Estimates, from a fitted model

For each compound: ML-estimated band gap [eV]; ML-estimated indentation hardness [GPa]
CsSmMgSe3: 2.73, 1.8
KTb2AgS4 (#63): 2.26, 2.3
Cs4ZnSb2Cl12 (#12): 3.08, 0.9
Tl2Ag2GeS4: 2.09, 1.1
CsB0.04Yb0.96S2: 2.75, 2.1
Zn0.92Cd2.08P2: 0.93, 2.4
Bi4Ti3S12: 0.91, 1.6
Sr6Gd2Zr4O17: 5.38, 7.7
RbPb2Cl5: 4.35, 0.34
NaEr2HoO5: 5.30, 7.4
Ba2InSbO6: 3.08, 10
In0.08Ga5.464Cu0.881Se7.575: 1.90, 3.1
Cu3Se2I1.3Cl0.7O6 (#12): 2.31, 2.9
MoS0.1Te1.9 (#194): 1.00, 2.5
TbAgS2 (P-3m1): 2.31, 1.6
BaSeMo2O9: 3.07, 3.5